| formula | space group | method | result |
|---|---|---|---|
| V<sub>2</sub>MoTc | Fm-3m, cubic | ML-r2SCAN meta-GGA | plasma frequency ω<sub>p</sub> 6.81 eV |
| Ca3Pd2Mg2Ga4 | P-3m1 | ML-r2SCAN meta-GGA | plasma frequency ω<sub>p</sub> 4.60 eV |
| Li<sub>2</sub>AlV<sub>3</sub>S<sub>8</sub> | C2/m, monoclinic | ML-r2SCAN meta-GGA | plasma frequency ω<sub>p</sub> 0.60 eV |
| Sc<sub>5</sub>Ga<sub>4</sub>Si<sub>6</sub>Rh<sub>10</sub> | I4/mmm, tetragonal | ML-r2SCAN meta-GGA | plasma frequency ω<sub>p</sub> 2.82 eV |
| FePd2Cu | P4/mmm | ML-r2SCAN meta-GGA | plasma frequency ω<sub>p</sub> 5.74 eV |
| ZrAuC<sub>2</sub> | Amm2, orthorhombic | ML-r2SCAN meta-GGA | plasma frequency ω<sub>p</sub> 4.54 eV |
| Mg<sub>6</sub>Pd | Cmcm, orthorhombic | ML-r2SCAN meta-GGA | r2SCAN plasma frequency 5.50 eV |
| Ni<sub>9</sub>AlSb<sub>2</sub> | P4/mmm, tetragonal | ML-r2SCAN meta-GGA | plasma frequency ω<sub>p</sub> 2.23 eV |
| CaPd<sub>3</sub>PtB | P6/mmm, hexagonal | ML-r2SCAN meta-GGA | plasma frequency ω<sub>p</sub> 4.13 eV |
| Sc<sub>4</sub>MgC<sub>2</sub>Sb | P-6m2, hexagonal | ML-r2SCAN meta-GGA | plasma frequency ω<sub>p</sub> 3.48 eV |
| YAgSn | F-43m | ML-r2SCAN meta-GGA | plasma frequency ω<sub>p</sub> 1.03 eV |
| Ba2PdAl3 | Fmmm | ML-r2SCAN meta-GGA | plasma frequency ω<sub>p</sub> 3.27 eV |
| MgRhCu<sub>2</sub> | I4/mmm, tetragonal | ML-r2SCAN meta-GGA | plasma frequency ω<sub>p</sub> 5.28 eV |
| Co<sub>3</sub>RhN | Pm-3m, cubic | ML-r2SCAN meta-GGA | plasma frequency ω<sub>p</sub> 3.78 eV |
| SrCaPd | C2/m, monoclinic | ML-r2SCAN+rVV10 | plasma frequency ω<sub>p</sub> 2.89 eV |
| Sc<sub>6</sub>Au<sub>5</sub> | I4/m, tetragonal | ML-r2SCAN meta-GGA | plasma frequency ω<sub>p</sub> 2.67 eV |